Machine-learning estimates, not calculations

According to ML-predicted r²SCAN+rVV10, rhombohedral RbHoS2 (0001) deposited on tetragonal Ba2ZrO4 (001) has a work of separation per unit area of 0.27 J/m². At the ML-predicted r²SCAN+rVV10 level, tetragonal CuMnAs (001) deposited on tetragonal Tb2O2Te (101) (remark: this method failed a lab check: work of separation) shows a work of separation per unit area of 1.4 J/m². According to ML-predicted r²SCAN+rVV10, Pnma HfSi(001) on I4/mcm CuAl2(211) has a work of separation per unit area of 2.67 J/m². According to ML-predicted r²SCAN+rVV10, hexagonal Ti2AlC (0001) deposited on orthorhombic ZnSb (010) (remark: this method failed a lab check: work of separation) has a work of separation per unit area of 2.95 J/m². At the ML-predicted r²SCAN+rVV10 level, tetragonal Ti5Te4 (100) deposited on face-centered cubic Th (100) shows a work of separation per unit area of 1.31 J/m². At the ML-predicted r²SCAN+rVV10 level, the Pd (001)/MgWO4 (010) (wolframite structure) interface (remark: this method failed a lab check: a work of adhesion's change between two substrates) shows an interface separation energy of 0.83 J/m². According to ML-predicted r²SCAN+rVV10, I4/mcm KN3(112) on Pnma Sn2S3(001) has a work of separation per unit area of 0.28 J/m². At the ML-predicted r²SCAN+rVV10 level, cubic YSb (100) deposited on hexagonal close-packed Os (0001) shows a work of separation per unit area of 2.56 J/m². At the ML-predicted r²SCAN+rVV10 level, Fm-3m Co(100) on P63/mmc MnAs(10-10) shows a work of separation per unit area of 2.75 J/m². According to ML-predicted r²SCAN+rVV10, orthorhombic Nb3B4 (001) deposited on cubic ThN (111) has a work of separation per unit area of 3.48 J/m². According to ML-predicted r²SCAN+rVV10, hexagonal PtSb (10-10) deposited on kesterite-type Cu2ZnGeTe4 (001) (remark: this method failed a lab check: work of separation) has a work of separation per unit area of 0.83 J/m². According to ML-predicted r²SCAN+rVV10, body-centered cubic K (110) deposited on cubic Laves phase YRh2 (110) has a work of separation per unit area of 1.14 J/m². At the ML-predicted r²SCAN+rVV10 level, B2 NdCd (110) deposited on trigonal SrMg2As2 (0001) (remark: this method failed a lab check: work of separation) shows a work of separation per unit area of 1.2 J/m². According to ML-predicted r²SCAN+rVV10, monoclinic Ni3Sn4 (100) deposited on orthorhombic TcP3 (100) (remark: this method failed a lab check: work of separation) has a work of separation per unit area of 2.73 J/m². At the ML-predicted r²SCAN+rVV10 level, the Ce (001)/ZnO (10−10) (wurtzite structure) interface (remark: this method failed a lab check: a work of adhesion's change between two substrates) shows an interface separation energy of 2.19 J/m². According to ML-predicted r²SCAN+rVV10, the Rh (111)/Ta-ended Ta2N (10−11) (ε-Fe2N structure) interface (remark: this method has passed no lab check, and failed one on pairs that react) has an interface separation energy of 5.66 J/m².